Estimated by a model fitted to DFT

Q: What does ML-HSE06 give for the carbon-phosphorus pair (CAl–PO) in alpha-aluminum oxide (R-3c) (remark: shallow levels aren't counted)?
A: The transition level above valence band (0/-2) is 5.46 eV.

Q: What does estimated HSE06 give for the molybdenum-zirconium pair (MoGa–ZrGa) in β-gallium(III) oxide (C2/m) (remark: shallow levels aren't counted)?
A: The transition level above valence band (+3/+2) is 1.7 eV.

Q: What does ML-HSE06 give for the vacancy-cobalt pair (V_Mo–Co_i) in molybdenite (molybdenum disulphide) (P63/mmc) (remark: shallow levels aren't counted)?
A: The transition level above valence band (-1/-2) is 0.96 eV.

Q: What does ML-HSE06 give for the arsenic-vacancy pair (AsP–VIn) in indium(III) phosphide?
A: The binding energy (positive if they attract) (As_P(0) + v_In(0) + h⁺ → As_P–v_In(+1)) is 0.99 eV.

Task: estimate the estimated HSE06 result for Cl on O's site next to Y on Ge's site in alpha-quartz GeO2 (P3121) (remark: shallow levels aren't counted).
Answer: transition level above valence band (+1/0) 1.37 eV

Q: What does ML-predicted HSE06 give for the carbon-nickel pair (CO–NiZr) in monoclinic zirconium dioxide?
A: The binding energy (positive if they attract) (between neutral defects) is 5.5 eV.

Q: What does surrogate HSE06 give for the cadmium-nitrogen pair (Cd_Ga–N_i) in gallium(III) nitride?
A: The binding energy (positive if they attract) (Cd_Ga(0) + N_i(+2) → Cd_Ga–N_i(+2)) is 1.79 eV.

Q: What does surrogate HSE06 give for the selenium-zirconium pair (SeO–ZrIn) in bixbyite indium(III) oxide?
A: The binding energy (positive if they attract) (Fermi level at the host's own trapped hole's level) is -1.62 eV.

Task: estimate the ML-r2SCAN result for chlorine hopping between interstitial positions in cadmium telluride (charge state +3).
Answer: migration barrier 0.89 eV

Task: estimate the ML-estimated HSE06 result for the boron-tungsten pair (BSi–WGe) in zinc blende Si0.5Ge0.5 (modeled as an ordered alloy).
Answer: binding energy (positive if they attract) (Fermi level at the valence band's top) 0.79 eV

Q: What does surrogate HSE06 give for the carbon-vacancy pair (CO–VO) in hexagonal lanthana (P-3m1)?
A: The binding energy (positive if they attract) (C_O(+4) + v_O(+2) → C_O–v_O(+6)) is -0.48 eV.

Task: estimate the ML-estimated HSE06 result for Na on Hf's site next to interstitial Fe in HfO2 (Pca21) (remark: shallow levels aren't counted).
Answer: transition level above valence band (+1/0) 1.62 eV